Properties predicted by machine learning for materials that may not exist (not simulated directly):

At the ML-r2SCAN+rVV10 level, VS4(11-1) with a Nb3Si2(100) overlayer (remark: this method failed a lab check) shows a work of separation of 3.1 J/m².

At the ML-r²SCAN level, a neutral O-site vacancy in Lu4Zn3O6F6 (I-43m) (at the O-rich extreme) shows a formation energy of 5.2 eV.

According to ML-r²SCAN, CaP2 (P43212) has an electronic permittivity of 8.

According to ML-r2SCAN with HSE06's shift, SiNaON glass (28.5 at.% Si, 18.2 at.% Na, 27.7 at.% O and 25.6 at.% N) (remark: a learned potential made the glass; this method failed a lab check) has a predicted Tauc gap of 4.7 eV.